# Learned estimates of DFT results for possibly hypothetical materials (not simulated directly)

Calculations on C8H14N4Sb [No. 8] with ML-r2SCAN + SOC yield a valence-band spin splitting Δ_v of 4.11 meV. With ML-r2SCAN + SOC, we obtain for Br18C20N2O10Ra [No. 2] a valence-band spin splitting Δ_v of 0.00 meV. With ML-r2SCAN + SOC, we obtain for Cu3Se2Te2V [No. 35] a valence-band spin splitting Δ_v of 10.94 meV. Calculations on C8H14O4 [No. 15] with ML-r2SCAN + SOC yield a valence-band spin splitting Δ_v of 0.00 meV.